These calculated values have been blurred a little, so none is exact.

In this work, the binding energy (positive if they attract) (Nb_Zr(+1) + Sc_Zr(-1) → Nb_Zr–Sc_Zr(0)) for the Sc_Zr–Nb_Zr pair in baddeleyite (ZrO2) at the approximate r2SCAN level is 0.1 eV.
We report the approximate PBE0 binding energy (positive if they attract) (Mg_Al(-1) + v_O(+1) → Mg_Al–v_O(0)) for Mg on Al's site next to a vacancy of O in alpha-Al2O3 (R-3c) as about 0.3 eV.
With approximate HSE06, the binding energy (positive if they attract) (Fermi level at the conduction band's bottom) for the Ge_Si–F_O pair in low quartz (SiO2) is about 1.64 eV.
The short answer is that the approximate r2SCAN binding energy (positive if they attract) (C_O(-2) + W_Hf(-1) → C_O–W_Hf(-3)) for the W_Hf–C_O pair in monoclinic HfO2 (remark: C_O–W_Hf can rearrange into a lower defect) is -0.02 eV.
Based on approximate HSE06, the binding energy (positive if they attract) (Fermi level at mid-gap) for the Al_Si–Al_Si pair in zircon-type ZrSiO4 is estimated at -0.14 eV.
With approximate HSE06, the binding energy (positive if they attract) (v_Al(-2) + H_i(+1) → v_Al–H_i(-1)) for the H_i–Va_Al pair in θ-Al2O3 (C2/m) is 2.65 eV.
The binding energy (positive if they attract) (Cl_S(+1) + O_S(0) → Cl_S–O_S(+1)) that approximate r2SCAN assigns to Cl on S's site next to O on S's site in 2H-WS2 (P63/mmc) is about 0.11 eV.
With approximate r2SCAN, the binding energy (positive if they attract) (W_In(+3) + F_i(-1) → W_In–F_i(+2)) for W on In's site next to interstitial F in InGaZnO4 (P2/m, an ordered alloy) (remark: W_In(+3) may not be converged; F_i can rearrange into a lower defect) is 1.58 eV.
Our approximate HSE06 estimate of the binding energy (positive if they attract) (Fermi level at the conduction band's bottom) for the P_Si–C_Si pair in Si-I is about -0.18 eV.
The value we adopt for the approximate HSE06 binding energy (positive if they attract) (N_O(-1) + H_i(+1) → N_O–H_i(0)) of the H_i–N_O pair in cubic Sc2O3 (Ia-3) is 1.5 eV.
What does approximate r2SCAN give for the binding energy (positive if they attract) (Sc_Hf(-1) + H_i(-1) → Sc_Hf–H_i(-2)) of the H_i–Sc_Hf pair in monoclinic HfZrO4 (Pc, an ordered alloy)? 0.65 eV.
With the approximate HSE06 functional, the binding energy (positive if they attract) (Cu_Ga(-1) + Ga_As(0) → Cu_Ga–Ga_As(-1)) for the Ga_As–Cu_Ga pair in zinc-blende GaAs (remark: Cu_Ga–Ga_As can rearrange into a lower defect) works out to 1.07 eV.
The approximate r2SCAN result for the binding energy (positive if they attract) (As_Si(+1) + Pt_Si(0) → As_Si–Pt_Si(+1)) of the Pt_Si–As_Si pair in diamond cubic Si is 0.79 eV.
If you need the binding energy (positive if they attract) (Ga_Hf(-3) + Y_Hf(-1) → Ga_Hf–Y_Hf(-4)) for the Y_Hf–Ga_Hf pair in monoclinic HfZrO4 (Pc, an ordered alloy) (remark: some electrons of Ga_Hf–Y_Hf(-4) may be the host's own; the host may rearrange around Ga_Hf–Y_Hf(-4); some electrons of Ga_Hf(-3) may be the host's own; the host may rearrange around Ga_Hf(-3)), approximate r2SCAN gives -0.52 eV.
Approximate r2SCAN | the O_i–O_N pair in beta-Si3N4 (remark: the host may rearrange around O_N(-1); the host may rearrange around O_i(-2)) | binding energy (positive if they attract) (O_N(-1) + O_i(-2) → O_N–O_i(-3)) | 0.06 eV
For the N_i–N_i pair in w-AlN, we find the approximate HSE06 binding energy (positive if they attract) (N_i(0) + N_i(0) → N_i–N_i(0)) to be 1.65 eV.
At the approximate HSE06 level, the binding energy (positive if they attract) (Fermi level at the host's own trapped hole's level) for the Zr_In–Ga_In pair in c-In2O3 is about 0.15 eV.
The short answer is that the approximate HSE06 binding energy (positive if they attract) (Sc_Mg(+1) + v_O(+1) → Sc_Mg–v_O(+2)) for the Va_O–Sc_Mg pair in rock-salt MgO is about -0.90 eV.
